These calculated values have been blurred a little, so none is exact

approximate HSE06 run on α-quartz SiO2, missing O atom beside a Mg_Si substitution (remark: the host may rearrange around Mg_Si(0)) finished: binding energy of the neutral pair = 5.83 eV
approximate HSE06 run on BN (F-43m), 1NN complex of a vacancy on the B sublattice with Mg occupying one B site (remark: Mg_B–v_B can rearrange into a lower defect) finished: stabilization energy of the pair in Mg_B(-1) + v_B(-1) → Mg_B–v_B(-2) = -0.33 eV
approximate HSE06 run on HfO2 (Pca21), nearest-neighbor pair of N at an O site and Mg on the Hf site finished: fixed-charge binding energy for Mg_Hf(-2) + N_O(-1) → Mg_Hf–N_O(-3) = -0.67 eV
approximate HSE06 run on germanium, nearest-neighbor pair of silicon at a germanium site and sulfur in place of one germanium atom finished: binding energy (Fermi level at the valence band's top) = -0.17 eV
approximate HSE06 run on c-Si, single Sb atom replacing Si in the first coordination shell of an interstitial N atom finished: binding energy (positive if they attract) (Sb_Si(+1) + N_i(-1) → Sb_Si–N_i(0)) = 0.41 eV
approximate HSE06 run on zircon-type HfSiO4, aluminum on the silicon site paired with an Al_Si substitution finished: binding energy of the 0 complex = 0.58 eV
approximate HSE run on 4H-SiC (P63mc), Ge on Si's site next to vanadium (V, which isn't a vacancy) on Si's site finished: binding energy (Ge_{Si}^× + vanadium_{Si}^• ⇌ (Ge_{Si}-vanadium_{Si})^•, positive = bound) = 0.01 eV
approximate HSE06 run on baddeleyite (ZrO2), carbon in place of one oxygen atom next to silicon substituting for zirconium finished: binding energy (positive if they attract) (C_O(-2) + Si_Zr(0) → C_O–Si_Zr(-2)) = 0.75 eV
approximate HSE06 run on θ-Al2O3, single Al vacancy as a nearest neighbour of the Hf_Al substitutional defect finished: binding energy (positive if they attract) (Hf_Al(+1) + v_Al(-1) → Hf_Al–v_Al(0)) = 0.37 eV
approximate HSE06 run on rutile SnO2, Sb on Sn's site next to Ta on Sn's site finished: neutral complex dissociation energy = -0.38 eV
approximate HSE06 run on wurtzite GaN, Be in place of one Ga atom paired with Mn at a Ga site finished: binding energy (attraction positive) for Be_Ga(-1) + Mn_Ga(+1) → Be_Ga–Mn_Ga(0) = 0.52 eV
approximate HSE06 run on zinc-blende GaP (F-43m), H_i defect as a nearest neighbour of O occupying one P site finished: binding energy (Fermi level at mid-gap) = 1.83 eV